Fe13Y3B2 (Cmcm, #63) was studied in ML-r²SCAN, where its bulk modulus K equals 128 GPa.
The osmium–potassium anti-site defect pair in OsKCs2O6 (Pmn21, #31) (charge: 0) was studied in ML-r²SCAN, where its swap energy ΔE_swap for two nearby atoms equals 4.61 eV.
Within ML-r²SCAN, AlMg4Li5P6 (I-42m, #121) is found to have a modulus of rigidity of 37.8 GPa.
Within ML-r²SCAN, the (010) surface of Hf2TiN2 (C2/m) is found to have a vacuum work function of 3.15 eV.
Hf6Cs2O13 (C2/m, #12) was studied in ML-r²SCAN, where its r2SCAN electronic dielectric constant equals 3.66.
Within ML-r2SCAN+rVV10, BL ScSI (remark: this method failed a lab check) is found to have a reversible work of separation per unit interface area of 0.217 J/m2.
ordered Ga0.2Al0.8As(20-21) surface (P-62m, #189) was studied in an ML model of the study of adsorption in HSE06 (starting from r2SCAN's structures), where its HSE06 adsorption energy of H equals 0.54 eV.
Within ML-r²SCAN, MgHfCoAl (P3) is found to have a hole effective mass m_p* of 1.82 mₑ.